In place of calculations or measurements, all entries below give a machine-learned model's estimate of what the named method would yield. Some random noise has been added.

In the case of the interface between Ba(110) and MgSiN2(100) (β-NaFeO2 structure) containing N at 3.1 atoms per nm² (remark: not checked against measurements), the relaxed work of separation (cost per unit area of detaching the film, with the impurity on the more favourable face) from ML-r2SCAN is about 1.71 J/m2.
[ML-r2SCAN] The relaxed work of separation for the NiAl(110)/Y-ended YB2(0001) (aluminium diboride structure) boundary decorated with 8.5e14 O atoms per square centimetre (remark: not checked against measurements) is 1.0 J/m².
Result for a layer of NiAl(110) on a substrate of B-ended aluminium diboride-type ZrB2(0001) with a sheet density of 1.0e15 Al atoms per cm² sandwiched between them (remark: this method has passed no lab check, and failed one on pairs that react), ML-r2SCAN+rVV10 level, relaxed separation work: about 3.9 J/m².
Note on Os(0001) on NiGe(111) (MnP structure) with S at 12.3 atoms per nm² where the two meet (remark: not checked against measurements): interfacial work of separation (both surfaces relaxed, impurity retained by the one that binds it more strongly) with ML-r2SCAN is 0.4 J/m2.
The ML-r2SCAN value of the relaxed work of separation for Cu(001) in contact with TiSi-ended Mn5Si3-type Ti5Si3(10-11) across an interface containing a sheet density of 4.1e14 Cl atoms per cm² (remark: not checked against measurements) is about 0.8 J/m2.
The ML-r2SCAN+rVV10 value of the interfacial work of separation for the Bi(0001)/Pd2Si(0001) (Fe2P structure) stack with F at 1.44 monolayer coverage between the layers (remark: this method has passed no lab check, and failed one on pairs that react) is 0.61 J/m².
The short answer is that the ML-r2SCAN+rVV10 interfacial work of separation (both surfaces relaxed, impurity retained by the one that binds it more strongly) for the Fe(110)/PdCoO2(01-12) (delafossite structure) interface after the addition of 2.3 Cr atoms per square nanometre (remark: this method has passed no lab check, and failed one on pairs that react) is 3.2 J/m².
Evaluating the relaxed work of separation (cost per unit area of detaching the film, with the impurity on the more favourable face) for the Pt(001)/PdCoO2(01-12) (delafossite structure) interface with a sheet density of 5.8e14 Al atoms per cm² (remark: not checked against measurements) with ML-r2SCAN gives 2.09 J/m2.
According to ML-r2SCAN, the relaxed separation work (lower of the values for leaving the impurity on the film or on the substrate) for a film of Fe(110) on Pd-ended PdCoO2(0001) (delafossite structure) with 5.8 atoms of B per square nanometre at the interface (remark: not checked against measurements) equals 4.8 J/m2.
At the ML-r2SCAN+rVV10 level, the work of separation (relaxed, with the impurity staying on whichever surface gives the lower energy) for the K(110)-on-B-ended CuAl2-type Ta2B(001) interface carrying Cl at an areal density of 8.2 nm^-2 (remark: this method has passed no lab check, and failed one on pairs that react) is 1.1 J/m².
Property: relaxed separation work (lower of the values for leaving the impurity on the film or on the substrate); system: Bi(0001)/rutile-type SiO2(110) with 11.9 atoms of S per square nanometre between film and substrate (remark: not checked against measurements); ML-r2SCAN value: 0.30 J/m2.
We report the ML-r2SCAN+rVV10 interfacial work of separation for a film of Mo(110) on orthorhombic perovskite-type LaScO3(001) with 1/4 ML of S at the interface (remark: this method failed a lab check: a work of adhesion's change between two substrates) as 1.0 J/m².
Turning to Hf(0001) on Ta2C(01-11) (anti-CdI2 structure) with Ti impurities at 7.7e14 cm⁻² where the two meet (remark: not checked against measurements), the ML-r2SCAN relaxed work of separation (cost per unit area of detaching the film, with the impurity on the more favourable face) amounts to 3.73 J/m².
The predicted interfacial work of separation for the Cu(111)-on-B-ended aluminium diboride-type ZrB2(0001) interface carrying 1.6 atoms of H per square nanometre (remark: not checked against measurements), using ML-r2SCAN, is 3.06 J/m².
Within the ML-r2SCAN approximation, the separation energy per unit area (after relaxation, impurity kept on the side that minimizes the energy) for HfO2(111) (baddeleyite structure) covered first with 5.1 atoms of Cl per square nanometre and then with Pd(001) (remark: not checked against measurements) takes the value 0.0 J/m2.
With exchange and correlation described by ML-r2SCAN+rVV10, the work of separation (relaxed, with the impurity staying on whichever surface gives the lower energy) for Pd(001) on cubic perovskite-type SrMoO3(110) with 12.4 atoms/nm² of Mn trapped beneath the film (remark: this method has passed no lab check, and failed one on pairs that react) is 2.95 J/m2.
With the ML-r2SCAN functional, the work of separation (relaxed, with the impurity staying on whichever surface gives the lower energy) for the interface between Ni(111) and Hf-ended SrHfO3(010) (orthorhombic perovskite structure) containing Cl at an areal density of 13.0 nm^-2 (remark: not checked against measurements) works out to 0.5 J/m².
For reference, the ML-r2SCAN+rVV10 relaxed work of separation (cost per unit area of detaching the film, with the impurity on the more favourable face) for a film of Cr(110) on bixbyite-type Y2O3(110) with 5.1e14 atoms/cm² of Cl at the interface (remark: this method failed a lab check: a work of adhesion's change between two substrates) is about 0.7 J/m2.
